These calculated values have been blurred a little, so none is exact

When a vanadium-for-Si substitution paired with a B-for-C substitution in 4H-SiC in P6₃mc is calculated with approximate HSE06, the E_bind (> 0 is attractive) for B(C)′ + vanadium(Si)′ ⇌ (B(C)–vanadium(Si))′′ is -1.05 eV.
When interstitial boron diffusion in HfO2 in Pca21 (polar orthorhombic, charge -1) is calculated with approximate r2SCAN, the migration enthalpy (along [1 0 0]) is 1.35 eV.
When substitutional Mg on the Si site directly beside substitutional C on the N site in β-Si3N4 is calculated with approximate HSE06 (remark: C_N–Mg_Si can rearrange into a lower defect), the -2/-3 level relative to the VBM is 3.48 eV.
We ran approximate HSE06 on a Zr atom occupying an Al site beside substitutional Zn on the Al sublattice in α-Al2O3 in R-3c and found that its binding energy with pair and constituents neutral is 5.99 eV.
When the 1NN complex of the H interstitial with Y on the Al sublattice in wurtzite AlN is calculated with approximate HSE06, the transition level above valence band (+1/-1) is 3.45 eV.
When a vacancy of O next to a vacancy of O in m-ZrO2 is calculated with approximate HSE06, the energy released by the reaction v_O(-1) + v_O(-1) → v_O–v_O(-2) is 0.2 eV.
When Ge on Ga's site next to a vacancy of Ga in β-Ga2O3 in C2/m is calculated with approximate HSE06 (remark: the host may rearrange around Ge_Ga–v_Ga(+1); v_Ga(+2) can rearrange into a lower defect; the host may rearrange around v_Ga(+2); v_Ga can rearrange into a lower defect), the binding energy (positive if they attract) (Fermi level at the host's own trapped hole's level) is -1.75 eV.
When a nearest-neighbor pair of substitutional cadmium on the gallium sublattice and beryllium on the gallium site in wurtzite GaN in P63mc is calculated with approximate HSE06 (remark: the host may rearrange around Be_Ga–Cd_Ga(+1)), the charge transition level (+1/-1) below the conduction band minimum is 2.72 eV.
When diffusing Sn interstitials carrying total charge +2 in Si in Fd-3m (diamond-cubic) is calculated with approximate HSE06, the kinetic barrier to long-range diffusion (in all three dimensions) is 1.36 eV.
We ran approximate HSE06 on the first-neighbour pair formed by Y substituting for Ca and the La-on-Ca substitution in fluorite CaF2 (remark: the host may rearrange around La_Ca–Y_Ca(0)) and found that its neutral-state association energy is 1.24 eV.
When a complex of carbon in place of one oxygen atom and tungsten substituting for hafnium in HfZrO4 in Pc (an ordered alloy) is calculated with approximate HSE06 (remark: the host may rearrange around C_O–W_Hf(+8); C_O–W_Hf(+8) may not be converged; the host may rearrange around C_O(+6); C_O(+6) may not be converged), the binding energy at E_F = the host's own trapped hole's level is -0.67 eV.